Machine-learning estimates, not calculations

ML-r²SCAN+rVV10 predicts that copper germanium telluride (010) (Imm2) with a tantalum carbide (100) (Fm-3m) overlayer has a work of separation of 0.86 J/m².
ML-r²SCAN+rVV10 predicts that copper germanide (100) (Pmmn) with a TbHg(111) (Pm-3m) overlayer has a work of separation of 2.21 J/m².
ML-r²SCAN+rVV10 gives thallium(I) oxide (0001) (R-3m) with a ruthenium diselenide (100) (Pa-3) overlayer a work of separation of 0.52 J/m².
ML-r²SCAN+rVV10 predicts that the cadmium(0001)–indium oxide (01−12) (corundum structure) interface (remark: this method failed a lab check: a work of adhesion's change between two substrates) has a work of separation of 1.02 J/m².
ML-r²SCAN+rVV10 gives lanthanum phosphide (100) (Fm-3m) with a barium hydride (001) (Pnma) overlayer a work of separation of 0.75 J/m².
ML-r²SCAN+rVV10 predicts that Na3OCl(100) (Pm-3m) with a V3Ge(100) (Pm-3n) overlayer (remark: this method failed a lab check: work of separation) has a work of separation of 1.87 J/m².
ML-r²SCAN+rVV10 predicts that iridium(110) (Fm-3m) with a pentaniobium trisilicide (110) (I4/mcm) overlayer has a work of separation of 5.73 J/m².
ML-r²SCAN+rVV10 predicts that I4/mcm Co2B(101) on I41/amd YSi2(101) has a work of separation of 4.1 J/m².
ML-r²SCAN+rVV10 gives calcium hexafluoroplatinate (11-20) (R-3) with a SrNb4O6(001) (P4/mmm) overlayer (remark: this method failed a lab check: work of separation) a work of separation of 3.28 J/m².
ML-r²SCAN+rVV10 gives the calcium(111)–strontium hafnate (001) (orthorhombic perovskite structure) interface (remark: this method failed a lab check: a work of adhesion's change between two substrates) a work of separation of 1.39 J/m².
ML-r²SCAN+rVV10 predicts that calcium sulfate (001) (Cmcm) with a tellurium(10-10) (P3121) overlayer has a work of separation of 0.21 J/m².
ML-r²SCAN+rVV10 predicts that Fm-3m HfN(100) on R-3 Y6WO12(01-12) (remark: this method failed a lab check: work of separation) has a work of separation of 1.76 J/m².
ML-r²SCAN+rVV10 predicts that dicobalt silicide (001) (Pnma) with a vanadium monoboride (010) (Cmcm) overlayer has a work of separation of 4.98 J/m².
ML-r²SCAN+rVV10 gives Cu6Sn5(001) (C2/c) with a tungsten disilicide (101) (I4/mmm) overlayer a work of separation of 2.26 J/m².
ML-r²SCAN+rVV10 predicts that the Cu3Au(111)–ditantalum silicide (101) (CuAl2 structure) interface (remark: this method has passed no lab check, and failed one on pairs that react) has a work of separation of 3.54 J/m².
ML-r²SCAN+rVV10 predicts that RbNdSe2(10-14) (R-3m) with a TiIr3(110) (Pm-3m) overlayer (remark: this method failed a lab check: work of separation) has a work of separation of 1.67 J/m².
ML-r²SCAN+rVV10 predicts that lithium fluoride (100) (Fm-3m) with a SrCuAs(10-10) (P63/mmc) overlayer has a work of separation of 0.28 J/m².
ML-r²SCAN+rVV10 gives barium bismuthate (111) (C2/m) with a CoGa(110) (Pm-3m) overlayer (remark: this method failed a lab check: work of separation) a work of separation of 1.95 J/m².
ML-r²SCAN+rVV10 predicts that SrGeTeO6(11-20) (P312) with a titanium aluminide (001) (P4/mmm) overlayer (remark: this method failed a lab check: work of separation) has a work of separation of 5.16 J/m².
ML-r²SCAN+rVV10 gives tungsten(100) (Pm-3n) with a Bi4Se3(0001) (R-3m) overlayer a work of separation of 2.55 J/m².
ML-r²SCAN+rVV10 gives strontium chloride (111) (Fm-3m) with a ruthenium aluminide (110) (Pm-3m) overlayer (remark: this method failed a lab check: work of separation) a work of separation of 0.6 J/m².
ML-r²SCAN+rVV10 gives P63/mmc Ru(0001) on Pm-3m HoTl(110) a work of separation of 3.42 J/m².
ML-r²SCAN+rVV10 predicts that Fm-3m Cu(100) on Pnma CaSnO3(010) (remark: this method failed a lab check: work of separation) has a work of separation of 1.77 J/m².
ML-r²SCAN+rVV10 gives Y3TaO7(010) (C2221) with a dinickel germanide (100) (Pnma) overlayer (remark: this method failed a lab check: work of separation) a work of separation of 1.29 J/m².
ML-r²SCAN+rVV10 predicts that boron phosphide (100) (F-43m) with a tantalum nitride (100) (Fm-3m) overlayer (remark: this method failed a lab check: work of separation) has a work of separation of 3.31 J/m².
ML-r²SCAN+rVV10 predicts that cesium auride (110) (Pm-3m) with a silica(01-11) (P3221) overlayer has a work of separation of 1.1 J/m².
ML-r²SCAN+rVV10 predicts that LaRu2(111) (Fd-3m) with a niobium digermanide (10-11) (P6222) overlayer has a work of separation of 3.1 J/m².
ML-r²SCAN+rVV10 gives P4/mmm TiAl(101) on P6/mmm LaCu2(10-11) a work of separation of 2.49 J/m².
ML-r²SCAN+rVV10 predicts that barium bismuthate (111) (C2/m) with a hafnium diboride (10-11) (P6/mmm) overlayer (remark: this method failed a lab check: work of separation) has a work of separation of 3.28 J/m².
ML-r²SCAN+rVV10 gives SrNbO3(101) (Pnma) with a platinum monogermanide (001) (Pnma) overlayer a work of separation of 1.65 J/m².
ML-r²SCAN+rVV10 gives molybdenum trioxide (100) (Pnma) with a lanthanum aluminate (100) (Pm-3m) overlayer a work of separation of 1.12 J/m².
ML-r²SCAN+rVV10 predicts that ScNi2(111) (Fd-3m) with a tantalum digermanide (0001) (P6222) overlayer has a work of separation of 4.26 J/m².